Output of a DFT surrogate for possibly hypothetical materials

ML-DFT (r2SCAN) run on interface between crystalline ScW and Al2O3, interfacial oxygen 7 nm⁻² (remark: a learned potential made the glass; this method failed a lab check) finished: effective work function (EWF) = 3.25 eV
ML-r2SCAN+rVV10 run on In2TeSe4 (space group #87), (110) surface finished: specific surface energy = 0.37 J m-2
ML-r2SCAN and r2SCAN+rVV10 run on SnO (space group #29) finished: static ε_r = 11.0
ML-r2SCAN+rVV10 run on Ag3ScO3 (space group #161), (11-20) surface finished: E_vac − E_VBM = 5.40 eV
ML-r2SCAN+U run on Pu3CoO7 (space group #40), at T = 300 K finished: isotope-pure lattice thermal conductivity (LTC) = 4.2 W/(m K)
ML-r2SCAN+rVV10 run on a-Hf0.82Al0.1Mg0.08O1.383N0.324 (remark: a learned potential made the glass) finished: mass density = 8.91 g/cm3
ML-DFT (r2SCAN) run on Y2Zr4Ga9B3OsRu2 (space group P-3m1) finished: predicted band-gap energy = 0.00 eV
ML-r2SCAN+rVV10 run on CsTaS3 (space group #36), at T = 300 K finished: isotope-pure lattice thermal conductivity (LTC) = 1.45 W/(m K)